Surrogate-model predictions

Compound & Method & Remark & Work of separation [J m-2] \\
\hline
R-3m RbTbSe2(10-11) on I4/mmm La2O2Te(102) & surrogate r²SCAN+rVV10 & - & 0.69 \\
Pm-3m VIr3(110) on P42/mnm MgF2(110) & surrogate r²SCAN+rVV10 & this method failed a lab check: work of separation & 0.81 \\
ScB$_{12}$(110) [Fm$\bar{3}$m] on HfB$_{2}$(10$\bar{1}$1) [P6/mmm] & surrogate r²SCAN+rVV10 & - & 3.89 \\
Pt$_{2}$Ge(11$\bar{2}$1) [P$\bar{6}$2m] on Pt$_{2}$B(0001) [P6$_{3}$/mmc] & surrogate r²SCAN+rVV10 & - & 3.26 \\
Tb$_{2}$O$_{2}$Te(103) [I4/mmm] on SrHCl(001) [P4/nmm] & surrogate r²SCAN+rVV10 & - & 0.55 \\
W(111) [Im$\bar{3}$m] on NbC(100) [Fm$\bar{3}$m] & surrogate r²SCAN+rVV10 & - & 3.51 \\
La(0001) [P6$_{3}$/mmc] on Ca$_{2}$Ge(001) [Pnma] & surrogate r²SCAN+rVV10 & this method failed a lab check: work of separation & 1.29 \\
Cu(110) [Fm$\bar{3}$m] on Ti(0001) [P6$_{3}$/mmc] & surrogate r²SCAN+rVV10 & - & 4.1 \\
Ba$_{2}$ZnBi$_{2}$(110) [Ibam] on Ag$_{2}$BaSnS$_{4}$(010) [I222] & surrogate r²SCAN+rVV10 & - & 0.6 \\
Pb(111) [Fm$\bar{3}$m] on Cu$_{3}$Ge(100) [Pmmn] & surrogate r²SCAN+rVV10 & - & 1.55 \\
AgGaTe$_{2}$(110) [I$\bar{4}$2d] on RbNdS$_{2}$(10$\bar{1}$4) [R$\bar{3}$m] & surrogate r²SCAN+rVV10 & - & 0.44 \\
CaZrO$_{3}$(010) [Pnma] on ThOS(001) [P4/nmm] & surrogate r²SCAN+rVV10 & - & 1 \\